Estimates, from a fitted model

OK so magnesium yttrium scandium sulfide (MgY₀.₅Sc₁.₅S₄) has an ML-estimated forbidden gap of 3.13 eV.